ML-r2SCAN+rVV10 predicts that a-(SiO2)0.733(Nb2O5)0.163(SrO)0.105 (remark: a learned potential made the glass) has a density of 3.06 g cm⁻³.